tetragonal AlBS₂ (P4₁2₁2, tetragonal)
functional: ML-DFT-HSE06
predicted minimum direct band gap: 2.90 eV

monoclinic Hf₄Sn₉Mo₃O₃₂ (P2₁, monoclinic)
functional: ML-DFT-HSE06
predicted minimum direct band gap: 1.95 eV

tetragonal Sr₃AlO₄F (I4/mcm, tetragonal)
functional: ML-DFT-HSE06
predicted minimum direct band gap: 6.24 eV

orthorhombic AgNbO₄ (Pnc2, orthorhombic)
functional: ML-DFT-r2SCAN
predicted minimum direct band gap: 0.98 eV

orthorhombic TlMnZrF₇ (Cmcm, orthorhombic)
functional: ML-DFT-HSE06
predicted minimum direct band gap: 5.62 eV

tetragonal Cr₃In₃Ga₁₀O₂₄ (I-4, tetragonal)
functional: ML-DFT-HSE06
predicted minimum direct band gap: 3.49 eV

trigonal K₂Mo(PO₄)₂ (P-3, trigonal)
functional: ML-r²SCAN+U
predicted minimum direct band gap: 1.73 eV

triclinic Se₈H₂₀AlPO (P-1, triclinic)
functional: ML-DFT-HSE06
predicted minimum direct band gap: 3.73 eV

orthorhombic K₂Cr₂ThS₆ (Imm2, orthorhombic)
functional: ML-DFT-HSE06
predicted minimum direct band gap: 2.54 eV

Lu2Zn4MoO10 (P-4m2)
functional: ML-DFT-r2SCAN
predicted minimum direct band gap: 1.88 eV

rhombohedral BaIrF₆ (R-3, rhombohedral)
functional: ML-r²SCAN+U
predicted minimum direct band gap: 0.81 eV

CsRbCr2C4O12 (P-1)
functional: ML-DFT-HSE06
predicted minimum direct band gap: 4.17 eV

LiMn3CrO8 (R3m)
functional: ML-r²SCAN+U
predicted minimum direct band gap: 1.28 eV

trigonal La₆CaAl₃AsS₁₃ (P3, trigonal)
functional: ML-DFT-HSE06
predicted minimum direct band gap: 2.61 eV

monoclinic KLiZn₃O₄ (Cm, monoclinic)
functional: ML-DFT-HSE06
predicted minimum direct band gap: 3.26 eV

cubic Ca₂HfGeS₆ (Fm-3m, cubic)
functional: ML-DFT-HSE06
predicted minimum direct band gap: 0.90 eV